Estimates, from a fitted model

# ML-estimated band gap [eV]; ML-estimated volume per atom [Å³]; ML-estimated coefficient of thermal conductivity [W/(m K)]; ML-estimated formation enthalpy [eV/at.]
MnLiP 1.11 16.19 7.1 -0.72
Cu₂Si₀.₈₈Sn₀.₁₂S₃ 2.10 18.11 1.5 -0.55
Eu₂MnS₆Si₂O (P4̄2₁m, tetragonal) 2.57 22.4 1.4 -1.72
Ga4HgAs4Se 0.97 23.6 2.8 -0.38
SnAlAsSe 1.01 25.3 4.7 -0.54
K0.99Na0.01Si2P3 (C2/c) 1.67 22.6 6.3 -0.48
Rb₀.₂₅Cs₀.₇₅Cl 7.96 35.2 0.70 -2.29
Ga₃K₃Si₇S₂₀ 3.72 23.3 1.3 -1.04
Cr₂NaKO₇ (P2₁/c, monoclinic) 2.26 15.52 1.7 -1.90
Cs2Sn3(AsS5)2 2.38 28.1 0.73 -0.64
ZnNi₀.₀₅Mn₁.₉₅O₄ 2.07 10.80 4.6 -2.00
Ga1.94In0.06Se3 2.24 24.8 1.7 -0.82
Cs₃PrAs₂Se₈ 1.67 34.3 0.48 -1.01
Cs3Bi0.57As1.43Cl9 2.89 31.7 0.35 -1.51
GeP₂S₆ 2.78 24.5 2.8 -0.33
Bi4P2O11 3.33 13.86 1.7 -1.87
Na8TiP4 1.20 23.5 1.8 -0.65
Ga₀.₉₅Sb₀.₀₅CuS₂ 2.39 18.94 4.5 -0.72
W₆Na₆S₂₅Se₂ 1.98 23.6 1.5 -0.67
InSb0.97N0.03 0.13 33.6 6.6 -0.12
YbRbSiS₄ (P2₁, monoclinic) 2.30 24.9 1.2 -1.60
RbIn0.7Ga0.3O2 3.49 16.93 2.6 -1.89
MgAgPS4 2.93 20.9 1.1 -0.72
InLuSr₂Te₅ 1.40 33.3 0.69 -1.38